Calculated results with some random noise added

approximate HSE06 gives a Ti dopant on a Mo site in 2H-molybdenum disulfide a (−/0) CTL below the CBM of 1.01 eV.
approximate HSE06 gives In on Sn's site in rutile SnO2 (space group P42/mnm) a (0/+) CTL below the CBM of 2.73 eV.
approximate HSE06 gives a N–vacancy defect pair (N_O–V_Zn) in zinc oxide (remark: N_O–v_Zn(+3) can rearrange into a lower defect; N_O–v_Zn can rearrange into a lower defect) a (+/3+) CTL below the CBM of 1.63 eV.
approximate HSE06 gives a P–Sn defect pair (P_Si–Sn_Si) in α-quartz silica a (0/+) CTL below the CBM of 2.87 eV.
approximate HSE06 gives a vacancy–H defect pair (V_O–H_i) in hafnium oxide (space group No. 29) (remark: the atom fills the vacancy) a (−/+) CTL below the CBM of 1.35 eV.
approximate HSE06 gives a C–Ti defect pair (C_Si–Ti_Si) in 4H-silicon carbide (space group No. 186) a (−/0) CTL below the CBM of 0.21 eV.